{"formula": "platinum", "case": "molybdenum dissolved at low concentration", "xc": "ML-r2SCAN", "ΔH_sol (elemental solute reference) [eV]": -1.81}
{"formula": "monoclinic AlGa2InO6", "sg": "Cm", "case": "(010)-oriented surface", "xc": "ML-r2SCAN", "ionization potential [eV]": 6.84}
{"formula": "Ba6Sr9Sn3Ge2S20", "sg": "P312", "case": "Sr and Sn on each other's sites, charge: 0", "xc": "ML-r2SCAN+rVV10", "energy cost of swapping two nearby atoms [eV]": -0.08}
{"formula": "BaAuGa", "sg": "Imm2", "case": "(010) surface", "xc": "ML-r2SCAN+rVV10", "surface energy per unit area [J m⁻²]": 0.71}
{"formula": "orthorhombic Ru9Ni3Fe8", "sg": "Pmn2_1", "xc": "ML-r2SCAN", "G [GPa]": 103}
{"formula": "a-Sn0.8Al0.2O1.9 deposited on 1L-WSe2", "xc": "ML-r2SCAN with hybrid band edges", "remark": "a learned potential made the glass; this method failed a lab check", "conduction band offset (Sn0.8Al0.2O1.9 relative to WSe2) [eV]": -1.73}
{"formula": "Zn0.75Mg0.25S0.4375Se0.5625/AlAs0.5625P0.4375 heterostructure (substrate: Ge0.9Sn0.1(001))", "xc": "ML-HSE06 + SOC", "remark": "this method failed a lab check", "valence band offset Ev(Zn0.75Mg0.25S0.4375Se0.5625) − Ev(AlAs0.5625P0.4375) [eV]": -0.74}
{"formula": "amorphous Al48W33Nb19 oxide", "xc": "ML-r2SCAN+rVV10", "remark": "a learned potential made the glass", "per-atom formation energy [eV atom⁻¹]": -2.70}
{"formula": "orthorhombic PaMnNaS4", "sg": "Imma", "case": "neutral vacant manganese site, Mn-rich", "xc": "ML-r2SCAN+rVV10", "formation energy [eV]": 3.11}
{"formula": "cubic BeSe2", "sg": "Pa-3", "xc": "ML-r2SCAN and r2SCAN+rVV10", "low-frequency dielectric constant": 15.9}
{"formula": "orthorhombic BeGe2O5", "sg": "Pnma", "xc": "ML-HSE06", "predicted bandgap energy [eV]": 5.15}
{"formula": "orthorhombic YGeSi", "sg": "Cmcm", "case": "(021)-oriented surface", "xc": "ML-r2SCAN", "surface energy per unit area [J m⁻²]": 0.94}
{"formula": "triclinic C18H30Ag6Np4O18S2", "sg": "P-1", "xc": "ML-r2SCAN+rVV10", "effective hole mass [m0]": 16.3}
{"formula": "amorphous Ti41Pd33Si26 oxide", "xc": "ML-r2SCAN", "remark": "a learned potential made the glass", "predicted electronic gap counting tail states [eV]": 2.50}
{"formula": "Os(0001)/1L-PtTe2 junction", "xc": "ML-r2SCAN+rVV10 with HSE06 band edges", "remark": "this method failed a lab check", "φBn [eV]": 1.02}
{"formula": "orthorhombic PuTh2N4", "sg": "Pbam", "xc": "ML-r2SCAN", "average electron effective mass [m0]": 2.64}
{"formula": "In0.125Al0.5Ga0.375As0.9375P0.0625/GaAs0.8125Sb0.1875 heterostructure (substrate: GaSb(110))", "xc": "ML-HSE06 + SOC", "remark": "this method failed a lab check", "valence band offset Ev(In0.125Al0.5Ga0.375As0.9375P0.0625) − Ev(GaAs0.8125Sb0.1875) [eV]": -0.37}
{"formula": "Mg2Pt4Ag3Ge", "sg": "P-4m2", "xc": "ML-r2SCAN", "bulk modulus K [GPa]": 135}
{"formula": "Ca2Zn3Ga", "sg": "Cm", "case": "(010) surface", "xc": "ML-r2SCAN", "surface energy per unit area [J m⁻²]": 1.04}
{"formula": "a-La0.55Si0.43Li0.02O1.7", "xc": "ML-r2SCAN+rVV10", "remark": "a learned potential made the glass", "density [g/cc]": 4.89}
{"formula": "orthorhombic Ag3Cr9Ca2Ge5", "sg": "Cmmm", "xc": "ML-r2SCAN", "remark": "without LO-TO splitting", "top zone-centre optical mode [1/cm]": 288}
{"formula": "Rh(111) on LiGaO2(100) (β-NaFeO2 structure)", "xc": "ML-r2SCAN+rVV10 with HSE06 band edges", "φBn [eV]": 2.04}
{"formula": "amorphous Y41Te32Hf27 oxide", "xc": "ML-r2SCAN+rVV10", "remark": "a learned potential made the glass", "Young's modulus (Y) [GPa]": 86}
{"formula": "rhombohedral PuSc3Li4Se8", "sg": "R-3m", "case": "vacant scandium site", "xc": "ML-HSE06", "remark": "further charges may be stable", "trap level Et − Ev (0/-) [eV]": 0.30}